Estimates, from a fitted model

Recall: the ML-estimated lattice thermal conductivity of Pr2HfO5 is 8.6 W/(m K).